Surrogate-model predictions

According to estimated r2SCAN+rVV10, the δ-Ni<sub>2</sub>Si (001)/cubic LaSn<sub>3</sub> (100) interface has a work of separation of 2.56 J/m². According to estimated r2SCAN+rVV10, the hexagonal MoTe<sub>2</sub> (0001)/monoclinic BeP<sub>2</sub> (11-1) interface has a work of separation of 0.35 J/m². At the estimated r2SCAN+rVV10 level, the trigonal PtSe<sub>2</sub> (0001)/rhombohedral Bi<sub>2</sub>GeTe<sub>4</sub> (0001) interface (remark: this method failed a lab check: work of separation) shows a work of separation of 0.29 J/m². According to estimated r2SCAN+rVV10, the tetragonal MoSi<sub>2</sub> (101)/cubic MgAu (100) interface has a work of separation of 2.48 J/m². At the estimated r2SCAN+rVV10 level, the cubic MgAu (110)/monoclinic Ga<sub>2</sub>Se<sub>3</sub> (010) interface (remark: this method failed a lab check: work of separation) shows a work of separation of 1.01 J/m². At the estimated r2SCAN+rVV10 level, the cubic HfN (100)/bcc Cs (110) interface shows a work of separation of 0.33 J/m². According to estimated r2SCAN+rVV10, the hexagonal Zn (0001)/orthorhombic PtGe (011) interface has a work of separation of 1.46 J/m². According to estimated r2SCAN+rVV10, the orthorhombic NiSi (011)/trigonal BaMg<sub>2</sub>Bi<sub>2</sub> (10-11) interface (remark: this method failed a lab check: work of separation) has a work of separation of 1.14 J/m². According to estimated r2SCAN+rVV10, the pyrochlore Bi<sub>2</sub>Ir<sub>2</sub>O<sub>7</sub> (100)/tetragonal TeO<sub>2</sub> (100) interface (remark: this method failed a lab check: work of separation) has a work of separation of 0.78 J/m². According to estimated r2SCAN+rVV10, Cu (001) bonded to B-terminated ReB<sub>2</sub> (0001) (remark: this method has passed no lab check, and failed one on pairs that react) has a work of separation of 2.94 J/m². At the estimated r2SCAN+rVV10 level, the hexagonal PtSb (10-11)/hexagonal Pd<sub>2</sub>Ge (10-10) interface shows a work of separation of 2.5 J/m². At the estimated r2SCAN+rVV10 level, the cubic YZn (100)/orthorhombic Nb<sub>3</sub>B<sub>4</sub> (001) interface shows a work of separation of 3.56 J/m².